Surrogate-model predictions

- 4H-SiC in P63mc, Bi_C-Sb_C pair: ML-predicted HSE06 neutral-state association energy 0.91 eV
- β-Si3N4, interstitial Cr next to a single Ti atom replacing Si: ML-predicted HSE06 (remark: shallow levels aren't counted) thermodynamic charge transition level (0/-1) from the valence band 4.03 eV
- 2H-WSe2, Ti on the W site beside Sc on the W site: ML-predicted HSE06 binding energy (positive if they attract) (Sc_W(0) + Ti_W(-1) → Sc_W–Ti_W(-1)) 0.56 eV
- monoclinic HfO2 in P21/c, B on Hf's site next to La on Hf's site: estimated HSE06 defect-pair binding energy for B_Hf(-1) + La_Hf(-1) → B_Hf–La_Hf(-2) 0.7 eV
- alpha-GaN, silver at a gallium site next to scandium replacing a gallium atom: ML-predicted HSE06 energy gain upon Ag_Ga(+1) + Sc_Ga(0) → Ag_Ga–Sc_Ga(+1) 0.01 eV
- wurtzite AlN in P63mc, Ni in place of one Al atom beside B in place of one Al atom: ML-estimated HSE06 (remark: shallow levels aren't counted) transition level below conduction band (0/-1) 4.04 eV
- θ-Al2O3, Se(i)^0: ML-predicted r2SCAN long-range migration barrier 0.2 eV
- monoclinic ZrO2, 1NN complex of Te substituting for O with substitutional W on the Zr site: ML-HSE06 (remark: shallow levels aren't counted) location of ε(+4/+2) above the valence band edge 1.38 eV
- h-BN in P63/mmc, interstitial F next to interstitial H: estimated HSE06 neutral complex dissociation energy 5.17 eV
- β-Ga2O3, 1NN complex of a single K atom replacing Ga with substitutional Cl on the O site: estimated HSE06 pair binding energy at total charge +1 0.77 eV
- quartz-type GeO2, Fe_int with charge +1: ML-r2SCAN long-range migration barrier 0.23 eV
- germanium, zinc atom occupying a germanium site beside zinc replacing a germanium atom: surrogate HSE06 binding energy of the pair in charge state -4 -1.45 eV
- rock-salt MgO, nearest-neighbour configuration of an extra H atom between lattice sites and La substituting for Mg: surrogate HSE06 binding energy with pair and constituents neutral 3.29 eV
- HfZrO4 in Pc, substitutional Y on the Zr site with the Cu_i defect as its nearest neighbour, an ordered alloy: estimated HSE06 energy gain upon Y_Zr(-1) + Cu_i(+1) → Y_Zr–Cu_i(0) 0.26 eV
- α-quartz SiO2 in P3221, O on Si's site next to interstitial F: surrogate HSE06 (remark: shallow levels aren't counted) ε(+1/0) − E_V 2.32 eV